Task: estimate the ML-DFT-r2SCAN result for a largely disordered LuW electrode on amorphous ZrO2, with 2 interfacial O atoms per nm² (remark: a learned potential made the glass).
Answer: unrelaxed W_ad 4.89 J/m^2

Q: What does ML-DFT-r2SCAN give for Lu3Au on amorphous HfO2 (remark: a learned potential made the glass)?
A: The unrelaxed W_ad is 3.88 J/m^2.

Q: What does ML-DFT-r2SCAN give for crystalline Zr3WN4 on amorphous ZrO2 with 2 O/nm² between them (remark: a learned potential made the glass)?
A: The unrelaxed W_ad is 4.67 J/m^2.

Task: estimate the ML-DFT-r2SCAN result for Co3Ca on amorphous HfO2 with 4.5 O/nm² between them (remark: a learned potential made the glass).
Answer: unrelaxed W_ad 2.97 J/m^2